Estimates, from a fitted model

For each compound: ML-estimated enthalpy of formation ΔH_f [eV/atom]; ML-estimated melting point T_m [K]; ML-estimated bulk modulus [GPa]; ML-estimated highest phonon frequency [cm⁻¹]; ML-estimated thermal expansion coefficient [×10⁻⁶ K⁻¹]
AlTa$_3$ is -0.16 2296 200 330 7.1
Al$_{3.97}$Ga$_{0.03}$C$_3$ is -0.31 2114 170 860 7.8
CeCaO$_{2.835}$S$_{0.15}$ [Pnma] is -3.49 2113 110 700 10.4
Al$_{0.24}$O$_2$Sn$_{0.76}$ is -2.23 1955 220 820 4.7
Au$_2$CdO$_{10}$Pr$_4$ is -2.42 1792 140 630 10.1
Cr$_3$In is 0.08 1582 120 270 13.2
O$_5$Sc$_2$Te is -2.88 1801 100 790 9.9
BiNdS$_3$ [Pnma] is -1.34 1410 62 300 13.8
Mg3Ta4SO16 is -2.86 1731 140 1100 5.8
RuS$_3$ is -0.56 1277 110 500 8.5
Ho2SO4 is -3.11 1735 110 920 10.5
Be$_{13}$Tb is -0.18 1915 120 860 8.7
Ag$_2$O$_3$Pd is -0.30 1025 100 580 10.5
BrPS is -0.36 433 12 540 27.7
TiFe2Ge [Fm-3m] is -0.46 1857 200 300 9.3
Ga$_{1.59}$Y$_{0.41}$O$_3$ is -2.62 2005 160 780 6.6
Ca5Mg3 is -0.11 953 25 220 21.2
SiP2S6 is -0.48 731 14 700 20.2
SeGa3 is -0.33 705 50 220 16.9
VSi1.92Sn0.08 is -0.36 1854 160 440 10.1
AlBS$_4$Sn is -0.79 1083 32 780 12.4
Pd$_2$Sb is -0.50 1223 130 190 15.3
PdCo2Ge is -0.25 1330 190 250 13.7
BaFe$_2$Sn$_2$ is -0.25 1320 54 220 14.6
BF$_{16}$Na$_4$Sc$_3$ is -3.71 927 47 770 15.3
S$_5$Sr$_2$Tl$_2$ is -1.17 1075 36 360 14.7
B$_2$Gd$_3$Os$_2$Rh$_6$ is -0.62 1724 180 480 8.1
Ga$_4$Li$_{17}$ is -0.17 604 22 390 35.2
CoInNi$_2$O$_5$ is -1.47 1862 180 650 10.2
MnO$_9$Sr$_3$Ti$_2$ is -3.17 2074 160 730 10.2
RbO2F is -1.39 552 19 1000 34.4
Co3Ge4 is -0.17 1186 150 320 13.0